ML estimates for real and hypothetical materials:

1. CuSO4 (Cmcm), (001) surface, from the bulk band edges: ML-HSE ionization energy 8.2 eV